Estimated by a model fitted to DFT

Formula  Method  Remark  Work of separation [J m-2]
P213 CoSi(111) on Pm-3m TmTl(111)  ML-r2SCAN+rVV10  -  3.14
CaAl4O7(100)/rhombohedral LaAlO3(0001)  ML-r2SCAN+rVV10  -  2.05
Ag(110)/ScAl3(110)  ML-r2SCAN+rVV10  -  2.84
ZrRu(100)/TaGe2(0001)  ML-r2SCAN+rVV10  -  4.19
Cmcm ScGe2(001) on Pnma SnSe(100)  ML-r2SCAN+rVV10  this method failed a lab check: work of separation  0.66
Fm-3m Ir2P(110) on Fd-3m Si(100)  ML-r2SCAN+rVV10  this method failed a lab check: work of separation  3.76
Mg(0001) deposited on B-terminated aluminium diboride-type ZrB2(0001)  ML-r2SCAN+rVV10  this method has passed no lab check, and failed one on pairs that react  4.01
Fm-3m Ni(111) on F-43m GaN(111)A  ML-r2SCAN+rVV10  this method failed a lab check: work of separation  3.99
I4/mmm Pt2Si(112) on F-43m GaAs(110)  ML-r2SCAN+rVV10  this method failed a lab check: work of separation  1.69
NaI(100)/RbCl(100)  ML-r2SCAN+rVV10  -  0.33
MnAs(10-10)/Pd3B(001)  ML-r2SCAN+rVV10  -  2.21
I4/mmm ZrAl3(001) on F-43m TiPtSn(100)  ML-r2SCAN+rVV10  this method failed a lab check: work of separation  2.95
PtF4(100)/BaSb2O6(11-20)  ML-r2SCAN+rVV10  -  1.45
Ni3Si(100)/BaSiF6(11-20)  ML-r2SCAN+rVV10  this method failed a lab check: work of separation  0.5
In(101)/CuAlTe2(110)  ML-r2SCAN+rVV10  this method failed a lab check: work of separation  0.57
BaNb4O6(100)/Fe2B(101)  ML-r2SCAN+rVV10  -  3.46
Ti2C(110)/ScAlO3(100)  ML-r2SCAN+rVV10  this method failed a lab check: work of separation  2.24
HfB2(11-20)/TlI(010)  ML-r2SCAN+rVV10  this method failed a lab check: work of separation  1.13
AlB2(10-12)/AgAlO2(10-10)  ML-r2SCAN+rVV10  this method failed a lab check: work of separation  1.97
Rh(111) on LaAlO3(11−20) (rhombohedral perovskite structure)  ML-r2SCAN+rVV10  this method failed a lab check: a work of adhesion's change between two substrates  1.47
Ti2GaN(0001)/TaS2(0001)  ML-r2SCAN+rVV10  -  3.38
cubic NbN(100)/cubic GaN(110)  ML-r2SCAN+rVV10  this method failed a lab check: work of separation  2.23
Im-3m Mo(100) on I4/mmm HfH2(112)  ML-r2SCAN+rVV10  -  4.24
NbP(001)/La2BiO2(103)  ML-r2SCAN+rVV10  -  2.35